ML-r²SCAN+U predicts that monoclinic Cs₃Cu₅O₄ (space group P2₁, monoclinic) has a formation energy of -0.99 eV/atom.